ML-HSE06+SOC predicts that the Cd$_{0.25}$Mg$_{0.75}$S$_{0.0625}$Te$_{0.9375}$/Cd$_{0.4375}$Mg$_{0.5625}$Te interface grown on Cd$_{0.375}$Mg$_{0.625}$Te(110) (remark: this method failed a lab check) has a conduction band offset of Cd$_{0.4375}$Mg$_{0.5625}$Te with respect to Cd$_{0.25}$Mg$_{0.75}$S$_{0.0625}$Te$_{0.9375}$ of 0.0 eV. ML-r2SCAN meta-GGA predicts that Zr$_3$NbC$_2$N$_2$ [#166] has an electrical resistivity at 300 K of 23 μΩ-cm. ML-r2SCAN meta-GGA gives the Ge–Zr exchange defect in ZrGe [#63] (charge: 0) an antisite pair formation energy (nearby sites) of 5.0 eV. ML-r²SCAN+U predicts that LaPTeO6 [P-31c] has a mean linear CTE at 300 K of 6 ppm/°C.